Surrogate-model predictions

hcp Os (10-11) on a rhombohedral Al2O3 (0001) substrate by ML-r2SCAN+rVV10 (remark: this method failed a lab check: work of separation) -> ideal work of separation 1.58 J/m^2
cubic TaIr3 (100) on a spinel MgIn2S4 (100) substrate by ML-r2SCAN+rVV10 (remark: this method failed a lab check: work of separation) -> ideal work of separation 2.53 J/m^2
TaSi2 (0001) (C40 type)–Sn (100) interface by ML-r2SCAN+rVV10 (remark: this method has passed no lab check, and failed one on pairs that react) -> ideal work of separation 1.84 J/m^2
hexagonal Nb3S4 (10-10) on a cubic SrTe (100) substrate by ML-r2SCAN+rVV10 (remark: this method failed a lab check: work of separation) -> ideal work of separation 0.95 J/m^2
cubic GaP (110) on a trigonal CaMg2As2 (0001) substrate by ML-r2SCAN+rVV10 -> ideal work of separation 0.78 J/m^2
orthorhombic Mo2C (010) on a λ-NdBO3 (101) substrate by ML-r2SCAN+rVV10 (remark: this method failed a lab check: work of separation) -> ideal work of separation 1.68 J/m^2
Cmcm InPO4(011) on P42/nmc HfO2(100) by ML-r2SCAN+rVV10 -> ideal work of separation 1.56 J/m^2
β-W (100) on a trigonal HfTe2 (0001) substrate by ML-r2SCAN+rVV10 -> ideal work of separation 1.66 J/m^2
orthorhombic Ag3Sn (100) on a 4H SiC (10-10) substrate by ML-r2SCAN+rVV10 (remark: this method failed a lab check: work of separation) -> ideal work of separation 2.24 J/m^2
rutile RuO2 (100) on a cubic Xe (100) substrate by ML-r2SCAN+rVV10 (remark: this method failed a lab check: work of separation) -> ideal work of separation 0.21 J/m^2
Pm-3m TbHg(111) on C2/c CaAl4O7(100) by ML-r2SCAN+rVV10 (remark: this method failed a lab check: work of separation) -> ideal work of separation 1.76 J/m^2
hexagonal Co (0001) on a hexagonal MgB2 (10-11) substrate by ML-r2SCAN+rVV10 -> ideal work of separation 3.83 J/m^2
rhombohedral HgIn (01-12) on a cubic Tl2PtCl6 (100) substrate by ML-r2SCAN+rVV10 (remark: this method failed a lab check: work of separation) -> ideal work of separation 0.4 J/m^2
P63/mmc VP(10-10) on Ccce AuSn4(001) by ML-r2SCAN+rVV10 -> ideal work of separation 1.28 J/m^2
R-3m Sb(01-15) on Immm Li2PdO2(001) by ML-r2SCAN+rVV10 (remark: this method failed a lab check: work of separation) -> ideal work of separation 0.3 J/m^2
CoAl(110) on NaTaO3(120) (orthorhombic perovskite structure) by ML-r2SCAN+rVV10 (remark: this method failed a lab check: a work of adhesion's change between two substrates) -> ideal work of separation 0.86 J/m^2
cubic TbHg (111) on a hexagonal Ta2GaC (0001) substrate by ML-r2SCAN+rVV10 -> ideal work of separation 3.26 J/m^2
tetragonal MgF2 (100) on a cubic TiPtSn (110) substrate by ML-r2SCAN+rVV10 -> ideal work of separation 0.79 J/m^2
tetragonal ZrSiSe (001) on a tetragonal Hf2Si (101) substrate by ML-r2SCAN+rVV10 -> ideal work of separation 1.52 J/m^2
Pnma Ir3Si4(100) on R-3 La4Ti3O12(0001) by ML-r2SCAN+rVV10 (remark: this method failed a lab check: work of separation) -> ideal work of separation 1.26 J/m^2
I4/mmm Pt2Si(112) on I-42d MgSiAs2(110) by ML-r2SCAN+rVV10 (remark: this method failed a lab check: work of separation) -> ideal work of separation 1.94 J/m^2
C2/m Nb2Se(001) on P4/mbm KAlF4(001) by ML-r2SCAN+rVV10 (remark: this method failed a lab check: work of separation) -> ideal work of separation 0.17 J/m^2
MgSiN2 (100) (β-NaFeO2 type)–Li (110) interface by ML-r2SCAN+rVV10 (remark: this method failed its lab check) -> ideal work of separation 1.7 J/m^2
monoclinic MoO2 (10-1) on a rhombohedral Ni3S2 (21-31) substrate by ML-r2SCAN+rVV10 -> ideal work of separation 0.44 J/m^2